A Eu atom occupying a Ga lattice site (Eu_{Ga}) in GaAgSiO4 (Pbcn) was studied in ML-r2SCAN with HSE06 band edges (remark: further charges may be stable), where its (0/−) thermodynamic transition level above the valence band edge equals 3.05 eV.